1. Ba2Sn2As2Ni (space group C2/m): ML-r2SCAN+rVV10 estimated E_gap 0.0 eV
2. LiYBeN2 (space group P3m1): ML-r2SCAN estimated E_gap 2.3 eV
3. Ag2Cd2SbP (space group P1): ML-r2SCAN+rVV10 estimated E_gap 0.0 eV
4. CoHfBC (space group P4/nmm): ML-r2SCAN estimated E_gap 0.0 eV
5. Ta35Si24Ir5 (space group R3): ML-r2SCAN estimated E_gap 0.0 eV
6. SnAg2BaS4 (space group I222): ML-r2SCAN estimated E_gap 0.8 eV
7. La18Ge28Hf3 (space group I4/mmm): ML-r2SCAN estimated E_gap 0.0 eV
8. Sr3Al2Ge2 (space group Immm): ML-r2SCAN estimated E_gap 0.0 eV
9. Ba2NaB17C (space group P4mm): ML-r2SCAN estimated E_gap 0.1 eV
10. Co2Y5Si3N2 (space group P6_3/mcm): ML-r2SCAN estimated E_gap 0.0 eV
11. Zr2OSe3 (space group R-3m): ML-r2SCAN+rVV10 estimated E_gap 0.6 eV
12. YZnInMn (space group Pmmm): ML-r2SCAN estimated E_gap 0.0 eV